Approximate values from a learned model for possibly hypothetical materials (not first-principles results).

ML-r2SCAN meta-GGA run on hexagonal tungsten sulfide W2S(10-10) surface in #194 finished: work function = 4.73 eV
ML-r2SCAN meta-GGA run on tetragonal intermetallic Mg2ZnAl7(110) surface in #115 finished: work function = 4.00 eV